amorphous In0.24Ge0.12Sb0.41S0.23 by ML-r²SCAN+rVV10 (remark: a learned potential made the glass) -> density 5.56 g/cc
Pd(001) bonded to Li2O(111) by ML-r²SCAN+rVV10 with HSE06 band edges -> Schottky barrier Φn 4.75 eV
orthorhombic BaLi2Sc2Pa2O10 [Cmcm, #63] by ML-hybrid DFT (HSE06) -> estimated band gap 5.04 eV
a-Pr0.8Hf0.2O1.6/4H-SiC interface by ML-r²SCAN with hybrid band edges (remark: a learned potential made the glass; this method failed a lab check; 4f levels left out) -> conduction band offset (barrier for electrons) 0.07 eV
ScIrCuSi2 [I-4m2], (001) surface by ML-r²SCAN+rVV10 -> vacuum work function 3.61 eV
TiRe/Si(110) Schottky contact by ML-r²SCAN with HSE06 band edges (remark: this method failed a lab check) -> Schottky barrier Φn 0.34 eV
monoclinic CaLa2YBi4 [P2/m, #10] by ML-r²SCAN+rVV10 -> plasma energy ħω_p 2.66 eV
tetragonal Sc20O19 [I4/m, #87] by ML-DFT (r2SCAN) -> incompressibility 177 GPa
orthorhombic In3Cu3Te2P2S4 [Cmmm, #65], (0 4 1) facet by ML-r²SCAN+D4 -> vacuum work function 5.15 eV
ZnS(100) [F-43m]/CaCd2P2(0001) [P-3m1] stack by ML-r²SCAN+rVV10 with HSE06 band edges -> VBO (ZnS − CaCd2P2) -1.12 eV
Cu14Ni8Sn7P4O40 [P2/m] by ML-r²SCAN+U -> electron effective mass m* 0.95 m_e
rhombohedral Ni2MnGeO6 [R3, #146], (11-20) facet by ML-r²SCAN+U -> ionization potential 6.61 eV
tetragonal ordered Ga0.75Al0.25P [I-42m, #121], C(P) center by ML-hybrid DFT (HSE06) (remark: further charges may be stable) -> (0/−) level relative to the valence band maximum 0.04 eV
TiFe3 on an a-Al2O3 substrate by ML-DFT (r2SCAN) (remark: a learned potential made the glass; this method failed a lab check) -> eWF 4.05 eV
hexagonal ordered Al1.5In0.5C [P63/mmc, #194], (0001) facet by an ML model of the study of adsorption in HSE06+D4 (starting from r²SCAN's structures) -> HSE06-D4 adsorption energy of CO -0.61 eV
monoclinic TbAs3S6 [P21/m, #11] by ML-DFT (r2SCAN) -> r2SCAN high-frequency relative permittivity 9.6
trigonal MgTa2O6 [P312, #149] by ML-PBEsol+U -> high-frequency dielectric constant ε∞ 4.95
rhombohedral CdInPSe [R3m, #160], Ir(In) center by an ML model of the study of a defect (r²SCAN+rVV10, against HSE06's band edges) (remark: further charges may be stable) -> defect formation energy (DFE) with EF at the center of the band gap, under defect-favoring growth conditions 3.15 eV
interface of SrSnO3 with SrTiO3, (001) orientation, at the in-plane lattice constant of LaScO3 by an ML model of a dielectric-dependent hybrid + spin-orbit coupling (remark: this method failed a lab check) -> VBO (SrSnO3 − SrTiO3) -0.99 eV
tetragonal La3CaP5 [I4/mcm, #140], (1 0 1) facet by ML-DFT (r2SCAN) -> vacuum work function 3.66 eV
monoclinic InAsO4 [P2/c, #13] by ML-DFT (r2SCAN) -> high-frequency dielectric constant ε∞ 4.19
interface of β-(Al0.625Ga0.375)2O3 with β-Al0.75In0.5Ga0.75O3, (010) orientation, at the in-plane lattice constant of β-Al0.5In0.25Ga1.25O3 by an ML model of a dielectric-dependent hybrid + spin-orbit coupling (remark: this method failed a lab check) -> VBO (β-Al1.25Ga0.75O3 − β-Al0.75In0.5Ga0.75O3) -0.10 eV
amorphous zirconium oxynitride (N/(N+O) = 0.11) by ML-r²SCAN+rVV10 (remark: a learned potential made the glass) -> elastic modulus 144 GPa
Mo(100)/single-layer phosphorene contact by ML-r²SCAN+rVV10 -> unrelaxed work of separation W_sep 6.31 J/m^2
triclinic Sr2NiTeO6 [P-1, #2] by ML-DFT (r2SCAN) -> modulus of rigidity 51 GPa
amorphous Ta0.8La0.2O1.97N0.22 on InGaAs2 by ML-r²SCAN with hybrid band edges (remark: a learned potential made the glass; this method failed a lab check) -> conduction band offset (barrier for electrons) 2.04 eV
amorphous In0.7Ti0.16Sn0.14O1.65 by ML-r²SCAN+rVV10 (remark: a learned potential made the glass) -> elastic modulus 112 GPa
Be3SeS2 [Immm], (001) surface, from the bulk band edges by ML-hybrid DFT (HSE06) -> ionization potential 6.30 eV
orthorhombic Sn2GeS4 [Pnma, #62] by ML-DFT (r2SCAN) -> incompressibility 21.1 GPa
amorphous silicon magnesium oxynitride (Mg/(Si+Mg) = 0.05, N/(N+O) = 0.28) by ML-DFT (r2SCAN) (remark: a learned potential made the glass) -> estimated Eg including tail states 3.76 eV
CdSnP2(110) [I-42d] covered by MoB2(10-14) [R-3m] by ML-r²SCAN+rVV10 (remark: this method failed a lab check) -> separation work 1.80 J/m^2
Pb(111) on NaTaO3(120) (orthorhombic perovskite structure) by ML-r²SCAN+rVV10 with HSE06 band edges -> Schottky barrier Φn -0.06 eV